Estimates, from a fitted model

The ML-estimated bandgap of Ag2TeI6 is usually quoted as 1.42 eV.